Estimates from a network trained on simulations:

ML-DFT (r2SCAN) gives CaAuPd₂Ga₄ [No. 166] an ε″ (interband, 0.75 eV) of 38.8.
ML-DFT (r2SCAN) gives Zr₁₈Mn₂BiC₁₆N [No. 86] an ε″ (interband, 0.75 eV) of 36.2.
ML-DFT (r2SCAN) predicts that PtCu [No. 51] has an ε″ (interband, 0.75 eV) of 47.2.
ML-DFT (r2SCAN) predicts that Pd3Si7Ni4 [C2/m] has an ε″ (interband, 0.75 eV) of 33.3.
ML-DFT (r2SCAN) gives Ca₄Bi₇AsPd₁₂ [No. 12] an ε″ (interband, 0.75 eV) of 47.3.
ML-r2SCAN+rVV10 predicts that In₆ZnTe₂Se₃ [No. 12] has an ε″ (interband, 0.75 eV) of 24.8.
ML-DFT (r2SCAN) gives Ba₂Ge₂Sn₃ [No. 12] an ε″ (interband, 0.75 eV) of 26.0.
ML-DFT (r2SCAN) predicts that Y₂AlSnGe [No. 59] has an ε″ (interband, 0.75 eV) of 29.5.